Surrogate-model predictions

crystal & symmetry & system & theory & migration barrier [eV] \\
\hline
zircon-type ZrSiO$_4$ & - & Ge$_\text{i}$ diffusion, neutral & ML-predicted r²SCAN & 0.38 \\
ordered zinc-blende GaInAs$_2$ & - & Si$_\text{i}$ diffusion, neutral & ML-estimated r²SCAN & 0.6 \\
β-Si$_3$N$_4$ & - & interstitial vanadium diffusion, +3 charge state & estimated r²SCAN & 0.71 \\
Ga2O3 & C2/m & Sr migration by the vacancy mechanism, β-phase, on Ga's site, paired with a vacancy of Ga, charge -4 & surrogate HSE06 & 2.39 \\
zinc-blende GaP & - & diffusion of Ga-site Y via Ga vacancies, -3 charge state & surrogate HSE06 & 2.36 \\
ZnO & P63mc & P migration by the interstitial mechanism, wurtzite, charge -1 & ML-predicted r²SCAN & 1.15 \\
bixbyite Y$_2$O$_3$ & - & diffusion of O-site P via O vacancies, +1 charge state & surrogate r²SCAN & 1.95 \\
bixbyite Sc$_2$O$_3$ & - & W$_\text{i}$ diffusion, +1 charge state & ML-estimated HSE06 & 2.04 \\